Surrogate-model predictions

Task: estimate the estimated r²SCAN+rVV10 result for zirconium(0001) covered by molybdenum mononitride (11-20).
Answer: work of separation (WoS) 4.7 J/m2